These calculated values have been blurred a little, so none is exact.

Approximate HSE06 hybrid DFT | the Cl–vacancy pair moving on the O sublattice in zircon-type hafnium silicate (I4_1/amd, No. 141, q = +3) | E_m (3D) | about 3.7 eV
In this work, the E_m (3D) for Ca migration by the vacancy mechanism in BAs (F-43m, zinc-blende, on B's site, paired with a vacancy of B, charge -4) (remark: The guest and the vacancy have formal charges of one sign, so they may repel, and be kept together only by the definition; The r2SCAN search in 216 sites also met a path whose top is at only about 3.2 eV) at the approximate HSE06 hybrid DFT level is 3.90 eV.
Approximate HSE06 hybrid DFT barrier to migration along the (1 0 0) plane for Au(i) diffusion in monoclinic zirconia (P2_1/c, No. 14, q = +3): 3.40 eV.
Within the approximate r2SCAN meta-GGA approximation, the E_m (3D) for Al migration by the vacancy mechanism in TaC (Fm-3m, rock-salt, on Ta's site, paired with a vacancy of Ta) (remark: The lowest form has the vacancy as far from the guest as the definition allows, so they may repel, and be kept together only by the definition) takes the value about 5.06 eV.
The approximate HSE06 hybrid DFT value of the barrier to migration along the (0 0 1) plane for Ni migration by the interstitial mechanism in LiTaO3 (R3c, rhombohedral, charge +2, unpaired electrons: 2) is 2.20 eV.
